Machine-learning estimates, not calculations

With estimated HSE06, we obtain for the N_O-Y_Hf pair in HfZrO4 in Pc (an ordered alloy) a binding energy (Fermi level at the conduction band's bottom) of -0.38 eV.
With ML-HSE06, we obtain for substitutional Te on the Ge sublattice beside S substituting for Ge in germanium a complex binding energy with E_F at the conduction band's bottom of 1.67 eV.
Calculations on an iron atom occupying a titanium site paired with a lithium atom occupying a titanium site in anatase TiO2 with ML-predicted HSE06 yield a binding energy (Fermi level at mid-gap) of -0.27 eV.
With ML-estimated HSE06, we obtain for C occupying one Sc site immediately neighbouring a single Lu atom replacing Sc in C-type Sc2O3 a binding energy of the -5 complex of 0.4 eV.
Calculations on an extra, interstitial N atom beside substitutional Be on the Hf sublattice in polar orthorhombic HfO2 with ML-predicted HSE06 yield a complex binding energy for total charge 0 of 2.68 eV.
With ML-predicted HSE06, we obtain for the nearest-neighbour pair of Hf occupying one La site and the Na_i defect in rhombohedral LaAlO3 a binding energy (positive if they attract) (Hf_La(0) + Na_i(+1) → Hf_La–Na_i(+1)) of 0.31 eV.
With estimated HSE06, we obtain for Mn on Al's site next to Sn on Al's site in 2H-AlN a stabilization energy of the pair in Mn_Al(0) + Sn_Al(+1) → Mn_Al–Sn_Al(+1) of 0.09 eV.
With ML-HSE06, we obtain for Ge at a site normally held by Si in the first coordination shell of the Te-on-O substitution in zircon-type HfSiO4 a pair binding energy for a Fermi level at mid-gap of 0.43 eV.